# Surrogate-model predictions (not first-principles results)

With ML-HSE06, we obtain for Br on S's site in Cd2SeS (P-4m2) (remark: further charges may be stable) a (+/0) thermodynamic transition level above the valence band edge of 1.76 eV.